A fitted model's guesses for real and hypothetical materials

Calculations on trigonal Al2Ni4Rh2SbSc4 in P-3m1 with ML-DFT (r2SCAN) yield a K_0 of 137 GPa.
Calculations on Cr2ZrO8 in Pmn21 with ML-DFT (r2SCAN) yield a K_0 of 27 GPa.
With ML-r2SCAN+rVV10, we obtain for orthorhombic Al2BaSe4 in Cccm a K_0 of 33 GPa.
Calculations on monoclinic Bi3PrSe6 in P2/m with ML-r2SCAN+rVV10 yield a K_0 of 38 GPa.